Q: What does ML-r2SCAN+rVV10 give for a cubic MgPd(100)/rhombohedral Bi2Se3(0001) junction (remark: this method failed a lab check)?
A: The W_sep is 1.46 J m⁻².

Task: estimate the ML-r2SCAN+rVV10 result for a cubic ScPd3(100)/α-CaF2(110) junction (remark: this method failed a lab check).
Answer: W_sep 0.97 J m⁻²

Q: What does ML-r2SCAN+rVV10 give for a trigonal CaMg2As2(0001)/orthorhombic InPO4(011) junction (remark: this method failed a lab check)?
A: The W_sep is 1.30 J m⁻².

Task: estimate the ML-r2SCAN+rVV10 result for a monoclinic Ni3Sn4(001)/cubic ZnS(110) junction (remark: this method failed a lab check).
Answer: W_sep 0.75 J m⁻²

Task: estimate the ML-r2SCAN+rVV10 result for a 1:2 ordered perovskite Ba3MgNb2O9(10-12)/SiO2(100) (I-42d) junction (remark: this method failed a lab check).
Answer: W_sep 2.53 J m⁻²

Task: estimate the ML-r2SCAN+rVV10 result for a cubic FeNi3(110)/hexagonal AlN(11-20) junction (remark: this method failed a lab check).
Answer: W_sep 2.39 J m⁻²

Q: What does ML-r2SCAN+rVV10 give for a tetragonal Sn(110)/cubic Pd13Te3(100) junction (remark: this method failed a lab check)?
A: The W_sep is 2.89 J m⁻².

Q: What does ML-r2SCAN+rVV10 give for P63/m Si3N4(0001) on P-4m2 HgCdTe2(001) [zincblende (100)] (remark: this method failed a lab check)?
A: The W_sep is 1.00 J m⁻².

Q: What does ML-r2SCAN+rVV10 give for a tetragonal Dy2O2Te(103)/tetragonal Ba4As2O(001) junction (remark: this method failed a lab check)?
A: The W_sep is 0.84 J m⁻².

Task: estimate the ML-r2SCAN+rVV10 result for P-3m1 Zr5Te6(11-20) on Fm-3m LiI(111) (remark: this method failed a lab check).
Answer: W_sep 0.48 J m⁻²

Q: What does ML-r2SCAN+rVV10 give for Fm-3m SrSe(100) on P63mc ZnO(11-20) (remark: this method failed a lab check)?
A: The W_sep is 0.88 J m⁻².

Task: estimate the ML-r2SCAN+rVV10 result for a tetragonal CuMnAs(001)/tetragonal Cu2ZnSnSe4(100) junction (remark: this method failed a lab check).
Answer: W_sep 1.87 J m⁻²

Q: What does ML-r2SCAN+rVV10 give for a cubic GaAs(111)B/orthorhombic BaZnF4(010) junction (remark: this method failed a lab check)?
A: The W_sep is 0.48 J m⁻².

Q: What does ML-r2SCAN+rVV10 give for P63/mmc Zr(0001) on Amm2 BaTiO3(100) (remark: this method failed a lab check)?
A: The W_sep is 3.01 J m⁻².

Q: What does ML-r2SCAN+rVV10 give for C2/m Ni3Sn4(001) on Pnnm InS(100), fit 3 (remark: this method failed a lab check)?
A: The W_sep is 0.83 J m⁻².

Task: estimate the ML-r2SCAN+rVV10 result for a marcasite-type NiSb2(101)/monoclinic TiS3(001) junction (remark: this method failed a lab check).
Answer: W_sep 0.38 J m⁻²

Task: estimate the ML-r2SCAN+rVV10 result for a hexagonal TiSe(10-10)/half-Heusler YPtSb(110) junction (remark: this method failed a lab check).
Answer: W_sep 1.28 J m⁻²

Task: estimate the ML-r2SCAN+rVV10 result for a C49 ZrSi2(010)/cubic NdB6(111) junction (remark: this method failed a lab check).
Answer: W_sep 2.35 J m⁻²

Task: estimate the ML-r2SCAN+rVV10 result for P63/mmc Hf(10-11) on I4/m Hf5Se4(110) (remark: this method failed a lab check).
Answer: W_sep 2.37 J m⁻²

Q: What does ML-r2SCAN+rVV10 give for an orthorhombic Sr2SnS4(010)/tetragonal Ba2SnO4(001) junction (remark: this method failed a lab check)?
A: The W_sep is 0.64 J m⁻².

Q: What does ML-r2SCAN+rVV10 give for a cubic BaTe(100)/cubic ZrIr3(100) junction (remark: this method failed a lab check)?
A: The W_sep is 1.92 J m⁻².

Task: estimate the ML-r2SCAN+rVV10 result for Fm-3m MgO(100) on Fm-3m YH2(111) (remark: this method failed a lab check).
Answer: W_sep 0.82 J m⁻²

Q: What does ML-r2SCAN+rVV10 give for a monoclinic CuAl(10-1)/hexagonal Tm(0001) junction (remark: this method failed a lab check)?
A: The W_sep is 3.08 J m⁻².

Task: estimate the ML-r2SCAN+rVV10 result for I4/mmm WSi2(001) on Im-3m Rb(110) (remark: this method failed a lab check).
Answer: W_sep 1.06 J m⁻²

Q: What does ML-r2SCAN+rVV10 give for a hexagonal GaN(11-20)/rhombohedral RbLuSe2(0001) junction (remark: this method failed a lab check)?
A: The W_sep is 0.30 J m⁻².

Q: What does ML-r2SCAN+rVV10 give for Pm-3n Nb3Pt(100) on P-6m2 TaN(10-10) (remark: this method failed a lab check)?
A: The W_sep is 3.40 J m⁻².

Q: What does ML-r2SCAN+rVV10 give for a cubic NbO(100)/cubic LiCl(100) junction (remark: this method failed a lab check)?
A: The W_sep is 0.83 J m⁻².

Q: What does ML-r2SCAN+rVV10 give for a 3C-Ag(111)/trigonal Sm2O2S(0001) junction (remark: this method failed a lab check)?
A: The W_sep is 0.76 J m⁻².

Task: estimate the ML-r2SCAN+rVV10 result for a cubic BaF2(111)/orthorhombic Cd2GeAs4(100) junction (remark: this method failed a lab check).
Answer: W_sep 0.36 J m⁻²

Q: What does ML-r2SCAN+rVV10 give for a CaCu5-type YCo5(0001)/TaN(10-11) (P-6m2) junction (remark: this method failed a lab check)?
A: The W_sep is 4.88 J m⁻².

Q: What does ML-r2SCAN+rVV10 give for a β-Ta2N(0001)/hexagonal TiSe(10-10) junction (remark: this method failed a lab check)?
A: The W_sep is 3.07 J m⁻².

Task: estimate the ML-r2SCAN+rVV10 result for a tetragonal Ba2PbO4(001)/cubic SrSe(100) junction (remark: this method failed a lab check).
Answer: W_sep 0.71 J m⁻²